Approximate values from a learned model for known or invented materials (not first-principles results)

| crystal | space group | system | method | remark | result |
|---|---|---|---|---|---|
| glassy Co0.8Si0.07B0.13 | - | - | ML-r²SCAN | a learned potential made the glass | per-atom formation energy 0.0 eV per atom |
| Ag3PS3 | P-1 | - | ML-r²SCAN | - | bulk modulus B0 31 GPa |
| Sc3TaV2W3C9 | P3m1 | - | ML-r²SCAN | - | bulk modulus B0 284 GPa |
| W (110) bonded to Ti-terminated Ti2GaC (0001) | - | - | ML-r2SCAN+rVV10 | this method failed a lab check | work of separation W_sep 5.6 J/m^2 |
| C13H21NaO4 | P1 | - | ML-r2SCAN+rVV10 | - | hole eff. mass 12 m0 |
| MgBe13Te14 | P3 | - | ML-DD-RSH-CAM with spin-orbit coupling | - | estimated energy band gap 2.7 eV |
| W4SeN | P-31m | - | ML-r²SCAN | - | direction-averaged coefficient of linear thermal expansion (CLTE) at 300 K 8 ppm/°C |
| a-SiO2/a-HfO2 interface with Cs–Li oxide interlayer (cation ratio 75:25) | - | - | ML-r²SCAN | a learned potential made the glass; this method failed a lab check; the HfO2 is largely crystalline | Vth shift -2.05 V |
| Tc2Mn | I4/mmm | (116) surface | ML-PBEsol | - | γ_surf 3.2 J/m^2 |
| K6NaPb5Br18 (232) | P-1 | - | ML-r2SCAN+rVV10 | - | E_vac − EF 6.0 eV |
| Cs3Cr5SBr16 | P1 | - | ML-r2SCAN+U+rVV10 | - | me* 6 m0 |
| CaVO3 (10-1) | C2/m | - | ML-r²SCAN | - | E_vac − EF 3.9 eV |